Machine-learning estimates, not calculations

Cu(001) on Ti2N(111) (anti-rutile structure) by ML-predicted r2SCAN+rVV10 (remark: this method has passed no lab check, and failed one on pairs that react) -> separation work 2.85 J/m^2
CoAl(110)–La-terminated La2SiO5(010) interface by ML-predicted r2SCAN+rVV10 (remark: this method failed a lab check: a work of adhesion's change between two substrates) -> separation work 1.16 J/m^2
RuAl(100) grown on Sn(100) by ML-predicted r2SCAN+rVV10 -> ideal work of separation (W_sep) 4.37 J/m^2
Cu(111) grown on TiSb2(101) by ML-predicted r2SCAN+rVV10 -> ideal work of separation (W_sep) 2.15 J/m^2
Pt3Sn(111)–HfSi(210) interface by ML-predicted r2SCAN+rVV10 (remark: this method has passed no lab check, and failed one on pairs that react) -> separation work 3.47 J/m^2
Fm-3m Ca(111) on P213 PtAl(100) by ML-predicted r2SCAN+rVV10 -> ideal work of separation (W_sep) 2.38 J/m^2
MoB2(10-11) grown on Y2Si2O7(010) by ML-predicted r2SCAN+rVV10 (remark: this method failed a lab check: work of separation) -> ideal work of separation (W_sep) 1.9 J/m^2
Pt(110) grown on Gd2BiO2(001) by ML-predicted r2SCAN+rVV10 -> ideal work of separation (W_sep) 4.12 J/m^2
Y5Ge3(10-10) grown on BaAg2(112) by ML-predicted r2SCAN+rVV10 -> ideal work of separation (W_sep) 1.63 J/m^2
VNi3(001) grown on NbRh3(100) by ML-predicted r2SCAN+rVV10 -> ideal work of separation (W_sep) 5.16 J/m^2
Ti3AlC(110) grown on ThNi2(10-10) by ML-predicted r2SCAN+rVV10 -> ideal work of separation (W_sep) 5.35 J/m^2
TaN(10-10) (P-62m) grown on MgSiAs2(100) by ML-predicted r2SCAN+rVV10 (remark: this method failed a lab check: work of separation) -> ideal work of separation (W_sep) 3.01 J/m^2
KO(010) grown on Pr2O2Te(101) by ML-predicted r2SCAN+rVV10 -> ideal work of separation (W_sep) 0.87 J/m^2
BaS(100) grown on Rb2S(110) by ML-predicted r2SCAN+rVV10 -> ideal work of separation (W_sep) 0.38 J/m^2
RuB2(001) grown on GdNbO4(010) by ML-predicted r2SCAN+rVV10 (remark: this method failed a lab check: work of separation) -> ideal work of separation (W_sep) 1.29 J/m^2
I41md NbAs(101) on Pnma NiSi(011) by ML-predicted r2SCAN+rVV10 -> ideal work of separation (W_sep) 2.5 J/m^2
Pnma PdGe(101) on Pnma PtSi(011) by ML-predicted r2SCAN+rVV10 -> ideal work of separation (W_sep) 2.16 J/m^2
Si(100) grown on GaAs(110) by ML-predicted r2SCAN+rVV10 -> ideal work of separation (W_sep) 1.79 J/m^2
R-3m RbLuS2(0001) on P-421m BaS3(101) by ML-predicted r2SCAN+rVV10 -> ideal work of separation (W_sep) 0.41 J/m^2
P63mc InN(10-10) on Immm CsS(011) by ML-predicted r2SCAN+rVV10 -> ideal work of separation (W_sep) 0.77 J/m^2
I4/mmm HfH2(112) on P63/mmc Be(10-10) by ML-predicted r2SCAN+rVV10 -> ideal work of separation (W_sep) 2.7 J/m^2
HoMg(110) grown on CuGaS2(103) by ML-predicted r2SCAN+rVV10 (remark: this method failed a lab check: work of separation) -> ideal work of separation (W_sep) 2.47 J/m^2
MnSb(10-11) grown on Fe3Al2Si3(001) by ML-predicted r2SCAN+rVV10 (remark: this method failed a lab check: work of separation) -> ideal work of separation (W_sep) 2.54 J/m^2
Ta4AlC3(0001) grown on LaRu2(100) by ML-predicted r2SCAN+rVV10 -> ideal work of separation (W_sep) 4.14 J/m^2
TiTe2(0001) grown on BaS(100) by ML-predicted r2SCAN+rVV10 (remark: this method failed a lab check: work of separation) -> ideal work of separation (W_sep) 0.38 J/m^2
Au(100) grown on CoSi(100) by ML-predicted r2SCAN+rVV10 -> ideal work of separation (W_sep) 2.58 J/m^2
Po(100) grown on Zr9S2(001) by ML-predicted r2SCAN+rVV10 -> ideal work of separation (W_sep) 3.18 J/m^2
C2/c ZrMo2O8(001) on Pnma LaRhO3(001) by ML-predicted r2SCAN+rVV10 -> ideal work of separation (W_sep) 1.42 J/m^2
YbSi2(10-11) grown on LiNbO2(0001) by ML-predicted r2SCAN+rVV10 (remark: this method failed a lab check: work of separation) -> ideal work of separation (W_sep) 0.63 J/m^2
Cmcm BaPd(111) on Pnma Ni2Si(001) by ML-predicted r2SCAN+rVV10 -> ideal work of separation (W_sep) 2.31 J/m^2
NbGe2(10-11) grown on CoSi2(111) by ML-predicted r2SCAN+rVV10 -> ideal work of separation (W_sep) 2.46 J/m^2
Yb(110) grown on hexagonal MoTe2(0001) by ML-predicted r2SCAN+rVV10 (remark: this method failed a lab check: work of separation) -> ideal work of separation (W_sep) 0.99 J/m^2